Machine-learning estimates, not calculations

## ferroelectric orthorhombic hafnium dioxide, (Mn_{i}–Mg_{Hf}) defect complex
ML-estimated HSE results
binding energy (positive if they attract) (Mg_Hf(-2) + Mn_i(0) → Mg_Hf–Mn_i(-2)): 0.48 eV